N2H10SnW6S16Cl12 [P-1]; ML-HSE06+D3; estimated band-gap energy 2.5 eV
LiCrO2 (lithium chromium oxide) [P-3m1]; ML-HSE06; high-frequency dielectric constant 4.2
spinel-type lithium molybdate, neutral V_O, O-rich; ML-r²SCAN; formation energy E_f 5.1 eV
CdAg2GeO4 [Pc]; ML-r2SCAN+rVV10; formation energy -1.1 eV per atom
GaMo3 [P42/nbc], (110) face; ML-RPBE; RPBE E_ad(OH) -0.7 eV
CuAl on an aluminum phosphide (001) substrate; ML-r²SCAN; interfacial energy 1.2 J m-2
K4SnO5 [P-1], (011) face; ML-r²SCAN; surface energy per unit area 0.3 J m-2
Rh3Zr7 [P63mc], neutral V_Rh, Rh-rich; ML-r²SCAN; formation energy E_f 3.0 eV
Y3Ho3CuGe6Pd [Imm2]; ML-r²SCAN; formation energy -0.9 eV per atom
Ni2HgCu2S5 [C2], (100) face; ML-r²SCAN; surface energy per unit area 0.5 J m-2
BaZnF4 (barium zinc fluoride) [I41/a], V_F; ML-DD-RSH-CAM (remark: further charges may be stable); (-1/0) acceptor level above the valence band 9.0 eV
Al21Be25Sc14 [Pm], (110) face; ML-r²SCAN; surface energy per unit area 1.7 J m-2
Fm-3m NiSi2(110) on P-1 Nb2Se9(001); ML-r2SCAN+rVV10 (remark: this method failed a lab check); interfacial work of separation 1.0 J m-2
NiTiP [Pnma]; ML-r²SCAN; formation energy -1.1 eV per atom
film of WC-type molybdenum phosphide (0001) on orthorhombic Pd3Te2(021); ML-r2SCAN+rVV10 (remark: this method failed a lab check); interfacial work of separation 3.4 J m-2
AlFeMnO4 [P4122]; ML-r2SCAN+U; formation energy -2.4 eV per atom